Estimates, from a fitted model

Properties of ZnGa2I8
ML-estimated refractive index: 2.08